Predictions of a model fitted to DFT for known or invented materials:

When NaSrP [P6_3/mmc] is calculated with ML-DFT-HSE06, the electronic permittivity is 6.7. We ran ML-r2SCAN+rVV10 on KAs3PO4F8 [R3m] and found that its mean electron effective mass is 4 m_e.